# Machine-learning estimates for known or invented materials

[ML-r²SCAN+rVV10 with HSE06 band edges] ML PdSe2/VS2 interface (remark: this method failed a lab check): Schottky barrier to the conduction band = 1.6 eV
[ML-HSE06 hybrid DFT] orthorhombic In8Al3SrBa2 in Imma, no. 74: predicted band gap = 0.0 eV
[ML-r²SCAN+rVV10] ZnTeS3 in R-3: ΔHf = -0.2 eV/atom
[ML-r2SCAN meta-GGA] amorphous Co71Zr18B11 alloy (remark: a learned potential made the glass): per-atom formation energy = -0.1 eV/atom
[ML-r²SCAN+rVV10] orthorhombic Ga4ZnBe3As4Se4 in P222_1, no. 17, (120) surface plane: surface energy σ = 0.8 J/m²
[ML-r2SCAN meta-GGA] VZr on amorphous HfO2 (remark: a learned potential made the glass): unrelaxed work of separation = 3.8 J/m²
[ML-r²SCAN+rVV10] trigonal ScBiTeO6 in P312, no. 149, (0001) surface plane: ionisation energy = 5.8 eV
[ML-r²SCAN+rVV10] orthorhombic CaSi2O5 in Cmcm, no. 63, (023) surface plane: surface energy σ = 0.9 J/m²
[ML-r2SCAN meta-GGA] rhombohedral Gd2ZnK7B15O30 in R32, no. 155: mh* = 4 m_e
[ML-HSE06 hybrid DFT] Cs6USe6 in R-3: predicted band gap = 1.8 eV
[ML-HSE06 hybrid DFT] monoclinic InSb2Se4Br in C2/m, no. 12, (20-1) surface plane, from the bulk band edges: ionisation energy = 6.0 eV
[ML-r2SCAN meta-GGA] TiRh4AuBi2 in P4/nmm: bulk modulus B0 = 99 GPa
[ML-r2SCAN meta-GGA] rhombohedral HfCr2ScS6 in R3, no. 146: ΔHf = -1.5 eV/atom
[an ML model of a dielectric-dependent hybrid with spin–orbit coupling] La0.5Bi0.5Al0.5Sc0.5O3/BaSnO3 heterojunction, pseudomorphic on LaScO3(001) (remark: this method failed a lab check): conduction band offset (BaSnO3 relative to La0.5Bi0.5Al0.5Sc0.5O3) = -1.7 eV
[ML-r²SCAN+rVV10 with HSE06 band edges] P4/nmm PrOBr(001) on Fm-3m BaO(100) (remark: 4f levels left out): valence band offset (PrOBr relative to BaO) = -3.5 eV
[ML-r2SCAN meta-GGA] Sr2Pd2Pt in Immm, (114) surface: surface energy σ = 0.9 J/m²